Machine-learning estimates for materials that may not exist (not first-principles results).

When ordered NiSn0.5Ge0.5F5 [Pm] (at 300 K) is calculated with ML-r2SCAN+U, the isotopically pure lattice thermal conductivity is 1.34 W/(m K).

We ran ML-r2SCAN+rVV10 on NaGaHgSnTe4 [I-4] (at 300 K) and found that its isotopically pure lattice thermal conductivity is 0.38 W/(m K).

When Ga3S2Cl5 [Pnma] (at 300 K) is calculated with ML-r2SCAN, the isotopically pure lattice thermal conductivity is 0.82 W/(m K).

We ran ML-r2SCAN on Sr3Si8P14 [P21/c] and found that its mean lattice thermal conductivity with one isotope of each element at 300 K by the Boltzmann equation in r2SCAN is 2.46 W/(m K).

We ran ML-r2SCAN on Bi6UO12 [R-3] (at 300 K) and found that its isotopically pure lattice thermal conductivity is 2.07 W/(m K).

We ran ML-r2SCAN+U on NaHf2VF11 [C2/m] (at 300 K) and found that its isotopically pure lattice thermal conductivity is 1.72 W/(m K).

We ran ML-r2SCAN on CuY5S8 [F-43m] (temperature: 300) and found that its mean lattice thermal conductivity with one isotope of each element at 300 K by the Boltzmann equation in r2SCAN is 2.97 W/(m K).

We ran ML-r2SCAN on CaLa2Te4 [Fd-3m] and found that its mean lattice thermal conductivity with one isotope of each element at 300 K by the Boltzmann equation in r2SCAN is 1.63 W/(m K).

When Ca4Be3Si3O12S [P-43n] (at 300 K) is calculated with ML-r2SCAN, the isotopically pure lattice thermal conductivity is 4.3 W/(m K).

When Ca6S7 [P21/m] is calculated with ML-r2SCAN, the mean lattice thermal conductivity with one isotope of each element at 300 K by the Boltzmann equation in r2SCAN is 3.7 W/(m K).

We ran ML-r2SCAN+U on Fe2Ge6Br15F15 [R-3c] (at 300 K) and found that its isotopically pure lattice thermal conductivity is 0.55 W/(m K).

We ran ML-r2SCAN+rVV10 on KNaGa2Te3 [P21/m] (temperature: 300) and found that its mean lattice thermal conductivity with one isotope of each element at 300 K by the Boltzmann equation in r2SCAN is 0.70 W/(m K).

When La2OTeF2 [R-3m] (at 300 K) is calculated with ML-r2SCAN, the isotopically pure lattice thermal conductivity is 3.3 W/(m K).

When MnSn(GeO3)2 [R-3] (at 300 K) is calculated with ML-r2SCAN+U, the isotopically pure lattice thermal conductivity is 8.5 W/(m K).

When RaCu2ThS4 [C2/m] (temperature: 300) is calculated with ML-r2SCAN, the mean lattice thermal conductivity with one isotope of each element at 300 K by the Boltzmann equation in r2SCAN is 1.64 W/(m K).

We ran ML-r2SCAN on gadolinium oxyfluoride [Pnma] (at 300 K) and found that its isotopically pure lattice thermal conductivity is 5.1 W/(m K).

When Ge2As2Se5 [P-3m1] is calculated with ML-r2SCAN+rVV10, the mean lattice thermal conductivity with one isotope of each element at 300 K by the Boltzmann equation in r2SCAN is 1.48 W/(m K).

We ran ML-r2SCAN on MgBi2SnO6 [R3] (at 300 K) and found that its isotopically pure lattice thermal conductivity is 3.09 W/(m K).

We ran ML-r2SCAN+rVV10 on LaIrS [P213] (temperature: 300) and found that its mean lattice thermal conductivity with one isotope of each element at 300 K by the Boltzmann equation in r2SCAN is 2.40 W/(m K).

We ran ML-r2SCAN on Sr4Zr3O10 [Pbca] and found that its mean lattice thermal conductivity with one isotope of each element at 300 K by the Boltzmann equation in r2SCAN is 2.21 W/(m K).

We ran ML-r2SCAN+rVV10 on Ca3ZnS4 [P-43m] (temperature: 300) and found that its mean lattice thermal conductivity with one isotope of each element at 300 K by the Boltzmann equation in r2SCAN is 5.3 W/(m K).

When magnesium orthosilicate [P21/c] (at 300 K) is calculated with ML-r2SCAN, the isotopically pure lattice thermal conductivity is 5.0 W/(m K).

When CaZn2O3 [Immm] (at 300 K) is calculated with ML-r2SCAN, the isotopically pure lattice thermal conductivity is 5.2 W/(m K).

When ordered Mg0.75Hg0.25Te [I-42m] is calculated with ML-r2SCAN, the mean lattice thermal conductivity with one isotope of each element at 300 K by the Boltzmann equation in r2SCAN is 2.23 W/(m K).

When Cu2CdSiSe4 [Pc] (at 300 K) is calculated with ML-r2SCAN, the isotopically pure lattice thermal conductivity is 2.32 W/(m K).

When Pm3YSc4O12 [Pm] (at 300 K) is calculated with ML-r2SCAN, the isotopically pure lattice thermal conductivity is 3.6 W/(m K).

We ran ML-r2SCAN on Ra8Li4At3ClO24 [Cmm2] (at 300 K) and found that its isotopically pure lattice thermal conductivity is 1.07 W/(m K).

When K3NaCuO9 [P4/mmm] (at 300 K) is calculated with ML-r2SCAN+U, the isotopically pure lattice thermal conductivity is 1.36 W/(m K).

When Ba4Si2Ge2P7N [P212121] is calculated with ML-r2SCAN, the mean lattice thermal conductivity with one isotope of each element at 300 K by the Boltzmann equation in r2SCAN is 1.37 W/(m K).

When LaDyO3 [Pnma] (at 300 K) is calculated with ML-r2SCAN, the isotopically pure lattice thermal conductivity is 2.05 W/(m K).

We ran ML-r2SCAN on Sr6ThO8 [Fm-3m] and found that its mean lattice thermal conductivity with one isotope of each element at 300 K by the Boltzmann equation in r2SCAN is 3.8 W/(m K).

When Na2Sc6NiTe15O42 [C2/m] (at 300 K) is calculated with ML-r2SCAN, the isotopically pure lattice thermal conductivity is 1.51 W/(m K).